formula & space group & system & theory & remark & result \\
\hline
Li2MnNi3O8 & Pnma & - & ML-r2SCAN+U & - & E_f -1.50 eV/atom \\
CuAlO2 (01−12)/Ga (010) interface & - & - & ML-r2SCAN+rVV10 & this method failed a lab check & work of separation W_sep 0.90 J m⁻² \\
cubic Cr3Sn & Pm-3n & - & ML-r2SCAN & - & shear modulus 57 GPa \\
GaN (11−20)/Mo (110) interface & - & - & ML-r2SCAN+rVV10 & this method failed a lab check & work of separation W_sep 2.87 J m⁻² \\
Pb2(BO3)Br & P321 & O on Br's site & ML-r2SCAN with HSE06 band edges & further charges may be stable & E(+/0) - E_VBM 0.95 eV \\
orthorhombic La4ZnSn3 & Pmm2 & - & ML-r2SCAN & - & E_f -0.78 eV/atom \\
monoclinic germanium monophosphide (GeP) & C2/m & substitutional oxygen impurity at the phosphorus site, under the most favorable growth conditions for the defect & ML-r2SCAN+rVV10 with HSE06 band edges & further charges may be stable & formation energy for EF in the middle of the band gap 2.03 eV \\
Cu (100)–SnO monolayer interface & - & - & ML-r2SCAN+rVV10 & - & unrelaxed W_sep 1.24 J m⁻² \\
orthorhombic Y4PtTe3 & Cmmm & (120) surface & ML-r2SCAN+rVV10 & - & vacuum work function 3.26 eV \\
monoclinic Al3Y13O24 & C2 & - & ML-r2SCAN & without LO-TO splitting & maximum zone-center phonon frequency (no LO-TO splitting) 763 1/cm \\
orthorhombic Sc8TaSn7SiAs7O48 & Cmm2 & - & ML-HSE06 & - & predicted VBM–CBM gap 3.84 eV \\
orthorhombic Sr5Sn2P6 & Pbam & strontium vacancy (V_Sr) diffusion, ion charge: 2, path: the easiest & ML-r2SCAN+rVV10 on a learned potential's paths & - & Em 0.73 eV \\